Machine-learning estimates, not calculations

Crystal; Functional; Remark; Work of separation [J/m²]
LuS(100) (Fm-3m)/Hf₂Te(001) (C2/m) interface; ML-estimated r2SCAN+rVV10; -; 1.23
Rh(001) on LaOCl(001) (matlockite structure); ML-estimated r2SCAN+rVV10; this method failed a lab check: a work of adhesion's change between two substrates; 0.89
Pm-3m NbIr3(100) on P-3m1 CaCd2As2(0001); ML-estimated r2SCAN+rVV10; this method failed a lab check: work of separation; 2.38
P6/mmm SrAg5(11-21) on P63/mmc PtSb(10-10); ML-estimated r2SCAN+rVV10; -; 1.5
VNi₃(112) (I4/mmm)/MgH₂(100) (P4₂/mnm) interface; ML-estimated r2SCAN+rVV10; this method failed a lab check: work of separation; 2.58
Hf₅Al₃N(0001) (P6₃/mcm)/Fe₂B(101) (I4/mcm) interface; ML-estimated r2SCAN+rVV10; -; 4.04
Mo₃Ge(110) (Pm-3n)/RhTe(10-10) (P6₃/mmc) interface; ML-estimated r2SCAN+rVV10; -; 3.12
NbAs(001) (I4₁md)/ZrB₂(10-11) (P6/mmm) interface; ML-estimated r2SCAN+rVV10; -; 4.08
ScGe(111) (Cmcm)/ZnS(100) (F-43m) interface; ML-estimated r2SCAN+rVV10; this method failed a lab check: work of separation; 1.02
Pm-3m ScAl3(100) on Pm-3n Nb3Pt(100); ML-estimated r2SCAN+rVV10; -; 3.81
PdGe(101) (Pnma)/Ru₂B₃(10-12) (P6₃/mmc) interface; ML-estimated r2SCAN+rVV10; -; 3.06
CaZnF₄(101) (I4₁/a)/MgO₂H₂(0001) (P-3m1) interface; ML-estimated r2SCAN+rVV10; -; 0.67
R3m NiS(02-21) on I4/mcm Ta2B(001); ML-estimated r2SCAN+rVV10; -; 4.19
Pb(100) (Fm-3m)/SrRuO₃(010) (Pnma) interface; ML-estimated r2SCAN+rVV10; -; 1.37
Ti(10-11) (P6₃/mmc)/FeCo(110) (Pm-3m) interface; ML-estimated r2SCAN+rVV10; -; 5.04
I4/mcm TiSb2(110) on I4/mmm NbPd3(112); ML-estimated r2SCAN+rVV10; -; 2.89